Estimates for ideal, clean interfaces

| Crystal | Theory | Remark | Work of interfacial separation [J/m²] |
|---|---|---|---|
| Nb$_{5}$Se$_{4}$(100)/Ti$_{4}$O$_{5}$(101) | ML-predicted r2SCAN+rVV10 | - | 1.5 |
| P213 CoSi(111) on P63/mmc Sc2O2S(0001) | ML-predicted r2SCAN+rVV10 | this method failed a lab check: work of separation | 2 |
| Mo$_{3}$Ge(110)/YPd$_{3}$(110) | ML-predicted r2SCAN+rVV10 | - | 4.3 |
| ThIr$_{5}$(10$\bar{1}$0)/Sr$_{2}$ZnN$_{2}$(001) | ML-predicted r2SCAN+rVV10 | this method failed a lab check: work of separation | 1.8 |